Estimates for ideal, clean interfaces

estimated r2SCAN+rVV10 predicts that P63/mmc Pt2B(10-10) on Fd-3m Ti2C(111) has an ideal work of separation (W_sep) of 5.6 J m-2.
estimated r2SCAN+rVV10 gives the CrB-type NiB(111)/cubic CoGa(110) interface an ideal work of separation (W_sep) of 3.4 J m-2.
estimated r2SCAN+rVV10 gives the cubic YB6(110)/cubic InP(110) interface (remark: this method failed a lab check: work of separation) an ideal work of separation (W_sep) of 1.6 J m-2.
estimated r2SCAN+rVV10 gives the cubic HoTe(100)/WC-type MoP(10-10) interface an ideal work of separation (W_sep) of 1.7 J m-2.
estimated r2SCAN+rVV10 predicts that the antiperovskite Na3OCl(110)/cubic AlP(110) interface has an ideal work of separation (W_sep) of 0.5 J m-2.
estimated r2SCAN+rVV10 gives the tetragonal WSi2(110)/trigonal Sc2C(0001) interface an ideal work of separation (W_sep) of 3.6 J m-2.
estimated r2SCAN+rVV10 gives Pm-3m ScAl3(100) on Pm-3m BaSnO3(110) (remark: this method failed a lab check: work of separation) an ideal work of separation (W_sep) of 2.5 J m-2.
estimated r2SCAN+rVV10 predicts that Pm-3m MgPd(100) on Pm-3m Ni3Si(100) has an ideal work of separation (W_sep) of 3.4 J m-2.
estimated r2SCAN+rVV10 gives the rhombohedral Pt3Te4(0001)/rhombohedral TlErS2(0001) interface (remark: this method failed a lab check: work of separation) an ideal work of separation (W_sep) of 0.3 J m-2.
estimated r2SCAN+rVV10 gives the CaCu5-type ThIr5(11-21)/tetragonal WSi2(110) interface an ideal work of separation (W_sep) of 4.5 J m-2.
estimated r2SCAN+rVV10 gives the trigonal MgBr2(0001)/tetragonal AgAuF4(112) interface an ideal work of separation (W_sep) of 0.2 J m-2.
estimated r2SCAN+rVV10 predicts that the D022 NbGa3(001)/hexagonal Mo2GaC(0001) interface has an ideal work of separation (W_sep) of 4.8 J m-2.